Estimated by a model fitted to DFT

SiC, In on the Si site paired with a Si vacancy in charge state -1, 4H | ML-estimated r2SCAN | migration energy: 4.86 eV
molybdenite (MoS2) [P63/mmc], single Mo vacancy adjacent to the Si_Mo substitutional defect | ML-estimated HSE06 (remark: shallow levels aren't counted) | E(0/-1) − E_VBM: 0.21 eV
β-Ga2O3 [C2/m], Fe on Ga's site next to Fe on Ga's site | estimated HSE06 | binding energy of the +1 complex: 0.13 eV
rock-salt MgO, Ti on Mg's site next to interstitial Li | ML-estimated HSE06 | charge-conserving binding energy for Ti_Mg(0) + Li_i(+1) → Ti_Mg–Li_i(+1): 0.24 eV
monoclinic ZrO2, nearest-neighbor pair of tantalum in place of one zirconium atom and silver replacing a zirconium atom | ML-estimated HSE06 | binding energy (positive if they attract) (Ag_Zr(-3) + Ta_Zr(+1) → Ag_Zr–Ta_Zr(-2)): 0.75 eV
wurtzite ZnO, nearest-neighbor pair of a Cr interstitial and a Cl atom at an interstitial site | estimated HSE06 | association energy for Cl_i(+1) + Cr_i(0) → Cl_i–Cr_i(+1): 0.47 eV
ZnS [F-43m], Co(i), q = +1, zinc-blende | ML-estimated HSE06 | diffusion barrier: 0.54 eV
bixbyite In2O3, first-neighbour pair formed by a single Ca atom replacing In and substitutional Mo on the In site | surrogate HSE06 | defect-pair binding energy for Ca_In(-1) + Mo_In(+3) → Ca_In–Mo_In(+2): 1.37 eV
zinc-blende GaSb [F-43m], vacant Sb site immediately neighbouring interstitial Cl | estimated HSE06 (remark: shallow levels aren't counted) | ε(-1/-2) above the valence band maximum: 0.71 eV
bixbyite Sc2O3, Sn_Sc substitutional defect as a nearest neighbour of interstitial Cu | ML-HSE06 | binding energy (positive if they attract) (Fermi level at mid-gap): -0.14 eV
zinc-blende GaP [F-43m], Li replacing a Ga atom next to a Fe atom at an interstitial site | ML-estimated HSE06 | charge-conserving binding energy for Li_Ga(-1) + Fe_i(+1) → Li_Ga–Fe_i(0): 1.19 eV
monoclinic HfO2, one Mg atom in place of a host Hf atom next to an interstitial Be atom | estimated HSE06 | pair binding energy for a Fermi level at the host's own trapped hole's level: 0.05 eV
InGaAs2 [P-4m2], Si in interstitial configuration in the 0 charge state, ordered zinc-blende | ML-predicted HSE06 | migration barrier: 0.63 eV
ZB GaAs, F interstitial adjacent to the vanadium interstitial | estimated HSE06 hybrid DFT | association energy for F_i′ + vanadium_i^{••} ⇌ (F_i-vanadium_i)^{•} (positive if bound): 0.96 eV
WS2, mobile interstitial Pd in the +1 charge state, bulk 2H | ML-r2SCAN | migration barrier: 0.97 eV
α-BeO, one F atom in place of a host O atom and an interstitial N atom side by side | surrogate HSE06 | neutral binding energy: 6.49 eV
θ-Al2O3 [C2/m], Ge replacing an Al atom beside C at an Al site | ML-HSE06 (remark: shallow levels aren't counted) | E_C − ε(0/-2): 1.34 eV
AlN, 0 state of Ti atom at an interstitial site, wurtzite | ML-estimated r2SCAN | migration barrier: 2.1 eV
beta-Si3N4 [P63/m], substitutional Si on the N site with Na at an interstitial site as its nearest neighbour | ML-estimated HSE06 (remark: shallow levels aren't counted) | location of ε(0/-2) above the valence band edge: 5.05 eV
HfZrO4 [Pc], B on Zr's site next to interstitial H, an ordered alloy | ML-estimated HSE06 (remark: shallow levels aren't counted) | energy of the +1/0 transition above the valence band top: 0.79 eV
zinc-blende InP [F-43m], Te_P substitutional defect directly beside an interstitial O atom | surrogate HSE06 | binding energy when E_F lies at the valence band's top: -0.01 eV
zinc-blende SiGe [F-43m], P atom occupying a Ge site paired with Zn in place of one Si atom, an ordered alloy | ML-estimated HSE06 (remark: shallow levels aren't counted) | (0/-1) level measured from the valence band maximum: 0.07 eV
germanium, 1NN complex of the In_Ge substitutional defect with one Al atom in place of a host Ge atom | ML-predicted HSE06 | binding energy (positive if they attract) (between neutral defects): -0.12 eV
diamond cubic Si [Fd-3m], Pd_Si-Fe_i complex | ML-predicted HSE06 (remark: shallow levels aren't counted) | transition level above valence band (+1/0): 0.46 eV